A (131)-oriented surface of orthorhombic La3GaSe6 in No. 36 was studied in ML-r2SCAN meta-GGA, where its surface energy γ equals 0.53 J m-2.